Y2InFe2 (Fdd2) / ML-r2SCAN meta-GGA / ε″ (interband, 1.5 eV) 23.6
NiGa<sub>4</sub>Mg (I4/mcm, #140) / ML-r2SCAN meta-GGA / ε″ (interband, 1.5 eV) 39.6
MgSc<sub>2</sub>Nb<sub>3</sub>Se<sub>6</sub> (C2/m, #12) / ML-r2SCAN meta-GGA / ε″ (interband, 1.5 eV) 9.6
YPd3Zn2 (P63/mmc) / ML-r2SCAN meta-GGA / ε″ (interband, 1.5 eV) 13.3
NdRuRh (P6<sub>3</sub>/mmc, #194) / ML-r2SCAN meta-GGA / ε″ (interband, 1.5 eV) 37.4
Ba2MgIr4Ge3 (P-4m2) / ML-r2SCAN meta-GGA / ε″ (interband, 1.5 eV) 21.7
Y<sub>2</sub>Rh<sub>2</sub>Pt<sub>4</sub>H (I4/mmm, #139) / ML-r2SCAN meta-GGA / ε″ (interband, 1.5 eV) 22.2
LaThRu<sub>2</sub> (I-4m2, #119) / ML-r2SCAN meta-GGA / ε″ (interband, 1.5 eV) 32.3
MnGeCuGa (F-43m) / ML-r2SCAN meta-GGA / ε″ (interband, 1.5 eV) 29.1
Ni<sub>5</sub>Al<sub>3</sub>Mg<sub>2</sub> (Cmcm, #63) / ML-r2SCAN meta-GGA / ε″ (interband, 1.5 eV) 17.6
Sr<sub>2</sub>Hf<sub>3</sub>NbZn<sub>18</sub>Ni<sub>16</sub> (C2/m, #12) / ML-r2SCAN meta-GGA / ε″ (interband, 1.5 eV) 29.8
PdPtGa<sub>6</sub> (Cm, #8) / ML-r2SCAN meta-GGA / ε″ (interband, 1.5 eV) 28.6